Machine-learning estimates, not calculations

Al(111) [Fm-3m] with a Zr5Al3C(0001) [P63/mcm] overlayer by ML-r2SCAN+rVV10 → separation work 2.8 J/m²
Bi(01-12) [R-3m] with a Zr(10-10) [P63/mmc] overlayer by ML-r2SCAN+rVV10 → separation work 2.5 J/m²
La2O3(0001) [P-3m1] with a NdCd(111) [Pm-3m] overlayer by ML-r2SCAN+rVV10 (remark: this method failed a lab check: work of separation) → separation work 1.2 J/m²
BiVO4(001) [Pbcn] with an Ir2Si(001) [Pnma] overlayer by ML-r2SCAN+rVV10 (remark: this method failed a lab check: work of separation) → separation work 1.4 J/m²
NaMgF3(101) [Pnma] with a LuS(100) [Fm-3m] overlayer by ML-r2SCAN+rVV10 (remark: this method failed a lab check: work of separation) → separation work 1.2 J/m²
CeO2(111) [Fm-3m] with a SnS2(0001) [P-3m1] overlayer by ML-r2SCAN+rVV10 → separation work 0.6 J/m²
ZnP2(001) [P43212] with a BaTiF6(01-12) [R-3m] overlayer by ML-r2SCAN+rVV10 → separation work 0.5 J/m²
F-43m GaAs(110) on Pm-3m CsPbBr3(110) by ML-r2SCAN+rVV10 → separation work 0.4 J/m²
P6222 NbGe2(10-10) on Immm Rb2PtS2(001) by ML-r2SCAN+rVV10 (remark: this method failed a lab check: work of separation) → separation work 0.5 J/m²
Pm-3m YZn(100) on Fddd TiGe2(010) by ML-r2SCAN+rVV10 → separation work 2.7 J/m²
CdS(10-10) [P63mc] with a Pd3Te2(110) [Cmcm] overlayer by ML-r2SCAN+rVV10 (remark: this method failed a lab check: work of separation) → separation work 0.8 J/m²
Fm-3m AcH2(111) on Pm-3m RuAl(111) by ML-r2SCAN+rVV10 → separation work 3.5 J/m²
Fm-3m CoSi2(111) on P63/mmc Cd(0001) by ML-r2SCAN+rVV10 → separation work 1.3 J/m²
SrMg2Sb2(0001) [P-3m1] with a LaOBr(001) [P4/nmm] overlayer by ML-r2SCAN+rVV10 → separation work 0.3 J/m²
Hf(0001) deposited on PbWO4(101) by ML-r2SCAN+rVV10 (remark: this method failed a lab check: a work of adhesion's change between two substrates) → ideal work of separation (W_sep) 1.7 J/m²
PbSe(100) [Fm-3m] with a ZrS2(0001) [P-3m1] overlayer by ML-r2SCAN+rVV10 → separation work 0.4 J/m²